Estimates from a network trained on simulations for materials that may not exist.

CdAg2SiTe4 (I-4); ML-r2SCAN+rVV10 shifted to the HSE06 gap; refractive index along the c axis at 589 nm 3.52
Al3NS3 (Pnma); ML-r2SCAN shifted to the HSE06 gap; refractive index along the c axis at 589 nm 2.24